Values estimated by a neural network for real and hypothetical materials.

With ML-r²SCAN, we obtain for the (11-20) surface plane of lithium scandium hafnium sulfide LiScHf2S6 (P-31m) a r2SCAN-calculated hydrogen adsorption energy ΔE_H of 0.44 eV.